Estimated by a model fitted to DFT

Formula  Theory  Remark  Work of separation [J/m²]
Ir(100) on a CsCl(110) substrate  ML-predicted r²SCAN+rVV10  this method failed a lab check: work of separation  0.63
YCo₅(0001) on a Na₃As(10-10) substrate  ML-predicted r²SCAN+rVV10  this method failed a lab check: work of separation  1.86
P42/mnm MgH2(100) on P-1 Mg2V2O7(001)  ML-predicted r²SCAN+rVV10  -  0.84
HoRh(111) on a LiI(110) substrate  ML-predicted r²SCAN+rVV10  this method failed a lab check: work of separation  0.88
Fdd2 Y3Ge5(001) on Pm-3m BaZrO3(100)  ML-predicted r²SCAN+rVV10  this method failed a lab check: work of separation  1.17
P21/m TiS3(10-1) on Imma Ca3GeO(121)  ML-predicted r²SCAN+rVV10  -  1.64
Co₂Al₉(001) on a Cs(100) substrate  ML-predicted r²SCAN+rVV10  -  0.85
P21/c HfO2(10-1) on R-3m RbTbSe2(10-11)  ML-predicted r²SCAN+rVV10  -  0.78
Pd₃B(010) on a CeO₂(110) substrate  ML-predicted r²SCAN+rVV10  this method failed a lab check: work of separation  1.38
Ag₂F(10-10) on a Nb(100) substrate  ML-predicted r²SCAN+rVV10  -  3.32
CoPt(100) on a CuGaSe₂(103) substrate  ML-predicted r²SCAN+rVV10  this method failed a lab check: work of separation  2.27
Fd-3m LiGa(100) on Fm-3m Co(111)  ML-predicted r²SCAN+rVV10  -  2.54
Yb(111) on a Hf₂S(10-12) substrate  ML-predicted r²SCAN+rVV10  -  2.08
LiI(110) on a zinc-blende BN(110) substrate  ML-predicted r²SCAN+rVV10  -  0.37
ScPdSb(100) on a BaSnO₃(100) substrate  ML-predicted r²SCAN+rVV10  -  1.72
Pnma Ni2Si(100) on P42/mnm GeO2(100)  ML-predicted r²SCAN+rVV10  this method failed a lab check: work of separation  1.06